Surrogate-model predictions

When As migration by the interstitial mechanism in GeO2 in P3121 (α-quartz, charge +1) is calculated with ML-predicted HSE, the migration barrier is 0.94 eV. When Ti_{i} diffusion in zinc blende ZnSe (q=+2) is calculated with ML-estimated r²SCAN, the migration barrier is 1.24 eV. When diffusion of carbon-site vanadium via carbon vacancies in 4H-silicon carbide (q=+2) is calculated with ML-estimated r²SCAN, the migration barrier is 5.25 eV. When diffusion of silicon-site hydrogen via silicon vacancies in diamond-cubic silicon (q=+1) is calculated with estimated r²SCAN, the migration barrier is 1.58 eV. We ran estimated HSE on Si_{i} diffusion in bulk 2H-tungsten diselenide (q=0) and found that its migration barrier is 0.9 eV. We ran ML-estimated r²SCAN on N_{i} diffusion in bixbyite yttrium oxide (q=-1) and found that its migration barrier is 1.51 eV. When diffusion of carbon-site molybdenum via carbon vacancies in diamond-cubic carbon (q=+2) is calculated with surrogate r²SCAN, the migration barrier is 8.35 eV. We ran ML-estimated r²SCAN on interstitial vanadium diffusion in β-gallium oxide (q=+4) and found that its migration barrier is 0.94 eV.